Approximate values from a learned model for real and hypothetical materials.

LaTbO3 (Pnma), La and Tb on each other's sites, charge: 0 by ML-r2SCAN => energy to exchange two nearby atoms 0.85 eV
InAlSb2 (I-42d), Al and In on each other's sites, charge: 0 by ML-r2SCAN+rVV10 => energy to exchange two nearby atoms 0.07 eV